Rough figures, taken from calculations and perturbed at random

approximate HSE06 predicts that a single F atom replacing O with C occupying one O site as its nearest neighbour in monoclinic HfO2 in P21/c has a location of ε(+2/-1) above the valence band edge of 2.88 eV.
approximate HSE06 gives Al hopping via vacancies in SiC in P63mc (4H, on Si's site, paired with a vacancy of Si, charge -1, unpaired electrons: 2) a long-range migration barrier (within the (0 0 1) plane) of 5.67 eV.